Estimates for ideal, clean interfaces

We ran estimated r2SCAN+rVV10 on a Fe(100)/TiO2(100) [P4_2/mnm] stack (remark: this method failed a lab check: work of separation) and found that its W_sep is 1.61 J/m^2.

When TiN(001) on B-ended MoB2(0001) (rhombohedral MoB2 structure) is calculated with estimated r2SCAN+rVV10 (remark: this method has passed no lab check, and failed one on pairs that react), the W_sep is 2.24 J/m^2.

We ran estimated r2SCAN+rVV10 on a Cu3Au(110)/Hf2Te(100) stack and found that its W_sep is 2.23 J/m^2.

When Pm-3m Ca3SnO(110) on I222 Ag2BaSnS4(001) is calculated with estimated r2SCAN+rVV10, the W_sep is 1.1 J/m^2.

When P63/mmc Ti2GaN(0001) on Cmcm SrSn(111) is calculated with estimated r2SCAN+rVV10, the W_sep is 2.44 J/m^2.

We ran estimated r2SCAN+rVV10 on a NiMnSb(100)/Ag2SiS3(001) stack (remark: this method failed a lab check: work of separation) and found that its W_sep is 1.52 J/m^2.

When a Cu(111)/Rb2PtS2(001) stack is calculated with estimated r2SCAN+rVV10 (remark: this method failed a lab check: work of separation), the W_sep is 0.55 J/m^2.

We ran estimated r2SCAN+rVV10 on a Pt2Si(112)/Mg2NF(001) stack (remark: this method failed a lab check: work of separation) and found that its W_sep is 1.32 J/m^2.